Estimates, from a fitted model

# ML-estimated band-gap energy [eV]; ML-estimated volume per atom [Å³ per atom]
P21/c Fe0.9Mn0.1AsS 0.10 14.9
KTa3(BiO3)4 3.27 14.3
Gd2GaCrO6 3.49 11.4
P63/mmc Sr2.9Ca0.1MnH7 1.82 12.9
Sn0.3Ge0.7Se 1.00 24
Sr3Gd2(PS4)4 3.26 24
InGe3As3 0.80 23
CaYTlTe4O12 3.56 16.1
P3121 Te0.95O0.05 0.40 33
Hg0.27Ga0.73Te0.2Sb0.8 0.36 30
P21/c Cs2MoSeO6 3.81 19.3
Cs2HfO3 4.90 21
BaCaAl2Zr2N6 2.70 13.9
Cs5Hg6SbTe2S8 1.84 32
Fm-3m Be0.95Cd0.05Se 3.71 17.5
Zn2CuAs2Se0.24O7.76 2.93 12.5
Ir0.67S1.8Te0.2 1.25 17.8
Ba0.8Ca0.2IrO3 0.15 13.5
In0.4As0.6Ag1.75Cr5.75Se11 0.81 21
Cu0.1Ag0.9In5S8 1.61 23
W0.43Ru0.57S2 1.23 18.5
Sc0.78Y1.22CuO4 1.73 11.8
Ga1.77Fe0.23O3 3.61 10.5
Fm-3m K0.02Na0.98F 10.91 12.7